Surrogate-model predictions

At the ML-r²SCAN+rVV10 level, P42/mnm TiO2(100) on Fm-3m K2O(111) shows an ideal work of separation of 0.5 J m-2.

At the ML-r²SCAN+rVV10 level, β-Mg2Si(110) with a tetragonal indium bismuthide (001) overlayer (remark: this method failed a lab check: work of separation) shows an ideal work of separation of 0.63 J m-2.

At the ML-r²SCAN+rVV10 level, cubic LaCd(100) with a trigonal titanium ditelluride (0001) overlayer shows an ideal work of separation of 1.88 J m-2.

At the ML-r²SCAN+rVV10 level, P4/mmm TiAl(001) on C2/m TiO(201) shows an ideal work of separation of 3.2 J m-2.

According to ML-r²SCAN+rVV10, cubic aluminum arsenide (100) with a rock-salt terbium arsenide (100) overlayer (remark: this method failed a lab check: work of separation) has an ideal work of separation of 1.24 J m-2.

At the ML-r²SCAN+rVV10 level, Pnma PtGe(101) on P63/m Si3N4(10-10) (remark: this method failed a lab check: work of separation) shows an ideal work of separation of 2.36 J m-2.

At the ML-r²SCAN+rVV10 level, orthorhombic aluminum tetraoxycarbide (010) with an orthorhombic chromium monoboride (010) overlayer (remark: this method failed a lab check: work of separation) shows an ideal work of separation of 1.48 J m-2.

At the ML-r²SCAN+rVV10 level, a lanthanum(001) coating on Mg-terminated potassium magnesium fluoride (001) (cubic perovskite structure) (remark: this method failed a lab check: a work of adhesion's change between two substrates) shows an ideal work of separation of 0.53 J m-2.

According to ML-r²SCAN+rVV10, Fm-3m Co(110) on P3121 GeO2(10-10) (remark: this method failed a lab check: work of separation) has an ideal work of separation of 2.47 J m-2.

At the ML-r²SCAN+rVV10 level, bcc molybdenum(111) with a CsCl-type PrCd(100) overlayer shows an ideal work of separation of 3.44 J m-2.

At the ML-r²SCAN+rVV10 level, a cobalt aluminide (110) coating on N-terminated molybdenum mononitride (11−20) (δ-MoN structure) (remark: this method has passed no lab check, and failed one on pairs that react) shows an ideal work of separation of 2.21 J m-2.

At the ML-r²SCAN+rVV10 level, cubic titanium nickel tin (110) with a cubic tantalum nitride (100) overlayer (remark: this method failed a lab check: work of separation) shows an ideal work of separation of 2.48 J m-2.

At the ML-r²SCAN+rVV10 level, a titanium aluminide (101) coating on Sr-terminated strontium molybdate(IV) (001) (cubic perovskite structure) (remark: this method has passed no lab check, and failed one on pairs that react) shows an ideal work of separation of 1.26 J m-2.

At the ML-r²SCAN+rVV10 level, tetragonal Ta2Se(001) with a face-centered cubic nickel(100) overlayer shows an ideal work of separation of 1.7 J m-2.

At the ML-r²SCAN+rVV10 level, Fd-3m Ti2C(100) on P-4m2 CdZnTe2(001) [zincblende (100)] (remark: this method failed a lab check: work of separation) shows an ideal work of separation of 1.67 J m-2.

At the ML-r²SCAN+rVV10 level, tetragonal manganese(II) fluoride (110) with a half-Heusler yttrium platinum antimonide (100) overlayer shows an ideal work of separation of 1.12 J m-2.